Output of a DFT surrogate for materials that may not exist (not simulated directly).

Q: What does ML-r2SCAN and r2SCAN+rVV10 give for KRb3Y4Te8 in P-1?
A: The highest polar longitudinal frequency is 193 cm-1.

Q: What does ML-DFT-r2SCAN give for KH2PO4 in Fdd2?
A: The highest polar longitudinal frequency is 2815 cm-1.